Task: estimate the ML-DD-RSH-CAM result for the point defect Hf_La in LaAl3As4 in P-43m (remark: further charges may be stable).
Answer: (0/-) thermodynamic transition level above the valence band edge 1.74 eV

Q: What does ML-r²SCAN with HSE06 band edges give for the point defect Hf_i in Lu4Hf3O12 in P-1 (remark: further charges may be stable)?
A: The (0/-) thermodynamic transition level above the valence band edge is 5.59 eV.

Q: What does ML-DD-RSH-CAM give for Sn on Yb's site in Cu2YbSiS4 in Pmn21 (remark: further charges may be stable)?
A: The (0/-) thermodynamic transition level above the valence band edge is 2.22 eV.

Task: estimate the ML-hybrid DFT (HSE06) result for the point defect Sb_Te in ZnGa2Te4 in I-4 (remark: further charges may be stable).
Answer: (0/-) thermodynamic transition level above the valence band edge 0.50 eV

Task: estimate the ML-r²SCAN with HSE06 band edges result for the point defect O_i in Sr2PtSnO6 in P21/c (remark: further charges may be stable).
Answer: (0/-) thermodynamic transition level above the valence band edge 1.99 eV

Task: estimate the ML-hybrid DFT (HSE06) result for the point defect Cl_O in Rb3Tl3SnO8 in R-3m (remark: further charges may be stable).
Answer: (0/-) thermodynamic transition level above the valence band edge 2.36 eV

Task: estimate the ML-hybrid DFT (HSE06) result for the point defect V_Cd in ordered CdSe0.25S0.75 in P42/m (remark: further charges may be stable).
Answer: (0/-) thermodynamic transition level above the valence band edge 1.00 eV

Task: estimate the ML-r²SCAN with HSE06 band edges result for the point defect Pd_Al in Ba3AlF9 in Pnma (remark: further charges may be stable).
Answer: (0/-) thermodynamic transition level above the valence band edge 4.51 eV

Q: What does ML-hybrid DFT (HSE06) give for the point defect Mn_In in SrIn2Se4 in Fddd (remark: further charges may be stable)?
A: The (0/-) thermodynamic transition level above the valence band edge is 0.65 eV.

Task: estimate the ML-r²SCAN with HSE06 band edges result for Au on Lu's site in Lu2WO6 in P212121 (remark: further charges may be stable).
Answer: (0/-) thermodynamic transition level above the valence band edge 2.41 eV

Task: estimate the ML-DD-RSH-CAM result for the point defect Ba_Mg in chalcopyrite MgGeSb2 (remark: further charges may be stable).
Answer: (0/-) thermodynamic transition level above the valence band edge 1.17 eV

Task: estimate the ML-r²SCAN+rVV10 with HSE06 band edges result for the point defect C_Sb in InSb in P63mc (remark: further charges may be stable).
Answer: (0/-) thermodynamic transition level above the valence band edge 0.02 eV

Task: estimate the ML-DFT (r2SCAN) result for Te vacancy in MoTe2 in P63/mmc (remark: further charges may be stable).
Answer: (0/-) thermodynamic transition level above the valence band edge 0.79 eV

Task: estimate the ML-hybrid DFT (HSE06) result for the point defect V_O in BaGe4O9 in P321 (remark: further charges may be stable).
Answer: (0/-) thermodynamic transition level above the valence band edge 4.82 eV

Task: estimate the ML-hybrid DFT (HSE06) result for the point defect V_Cs in CsFe2AsS4 in I-42m (remark: further charges may be stable).
Answer: (0/-) thermodynamic transition level above the valence band edge 0.41 eV

Task: estimate the ML-r²SCAN with HSE06 band edges result for the point defect Ba_Ge in ordered BaGe0.5Si0.5As2 in I-4 (remark: further charges may be stable).
Answer: (0/-) thermodynamic transition level above the valence band edge 0.29 eV

Task: estimate the ML-DD-RSH-CAM result for the point defect Sb_Ga in ordered Ga0.25Al0.75Sb in R-3 (remark: further charges may be stable).
Answer: (0/-) thermodynamic transition level above the valence band edge 1.45 eV

Task: estimate the ML-r²SCAN+rVV10 with HSE06 band edges result for Cl on S's site in Cu2WS4 in I-42m (remark: further charges may be stable).
Answer: (0/-) thermodynamic transition level above the valence band edge 2.31 eV

Q: What does ML-hybrid DFT (HSE06) give for the point defect Br_O in Cs3IO5 in Cmcm (remark: further charges may be stable)?
A: The (0/-) thermodynamic transition level above the valence band edge is 2.45 eV.

Q: What does ML-r²SCAN+rVV10 with HSE06 band edges give for the point defect C_S in AuAsS in Pca21 (remark: further charges may be stable)?
A: The (0/-) thermodynamic transition level above the valence band edge is 0.47 eV.

Q: What does ML-r²SCAN with HSE06 band edges give for the point defect V_Bi in PbBiO2Cl in P21/c (remark: further charges may be stable)?
A: The (0/-) thermodynamic transition level above the valence band edge is 1.06 eV.

Task: estimate the ML-PBE0 result for the point defect Tl_Pb in PbO2 in P42/mnm (remark: further charges may be stable).
Answer: (0/-) thermodynamic transition level above the valence band edge 0.47 eV

Q: What does ML-DD-RSH-CAM give for Sn on In's site in Ag2InGaTe4 in I-4 (remark: further charges may be stable)?
A: The (0/-) thermodynamic transition level above the valence band edge is 1.28 eV.

Task: estimate the ML-r²SCAN with HSE06 band edges result for the point defect V_O in GdSb3O9 in P21/m (remark: further charges may be stable).
Answer: (0/-) thermodynamic transition level above the valence band edge 3.43 eV

Q: What does ML-r²SCAN with HSE06 band edges give for the point defect N_O in BiGaTeO6 in P312 (remark: further charges may be stable)?
A: The (0/-) thermodynamic transition level above the valence band edge is 1.13 eV.

Q: What does ML-hybrid DFT (HSE06) give for K on Ba's site in Ba3AlP3 in Cmce (remark: further charges may be stable)?
A: The (0/-) thermodynamic transition level above the valence band edge is 0.15 eV.

Q: What does ML-r²SCAN with HSE06 band edges give for the point defect Ni_Sn in Tb3CuSnS7 in P63 (remark: further charges may be stable; 4f levels left out)?
A: The (0/-) thermodynamic transition level above the valence band edge is 0.64 eV.

Q: What does ML-r²SCAN+rVV10 with HSE06 band edges give for Tl on Pb's site in Pb(IO3)4 in P-1 (remark: further charges may be stable)?
A: The (0/-) thermodynamic transition level above the valence band edge is 1.40 eV.

Q: What does ML-r²SCAN with HSE06 band edges give for the point defect C_S in BiRhS in P213 (remark: further charges may be stable)?
A: The (0/-) thermodynamic transition level above the valence band edge is 0.63 eV.

Q: What does ML-r²SCAN+rVV10 with HSE06 band edges give for the point defect Cu_In in ordered CuIn0.5Ga0.5S2 in I-42m (remark: further charges may be stable)?
A: The (0/-) thermodynamic transition level above the valence band edge is 0.52 eV.

Task: estimate the ML-hybrid DFT (HSE06) result for the point defect Zr_Er in ErOI in P4/nmm (remark: further charges may be stable; 4f levels left out).
Answer: (0/-) thermodynamic transition level above the valence band edge 4.36 eV

Q: What does ML-hybrid DFT (HSE06) give for the point defect N_S in Ca2P2S6 in P21/c (remark: further charges may be stable)?
A: The (0/-) thermodynamic transition level above the valence band edge is 1.07 eV.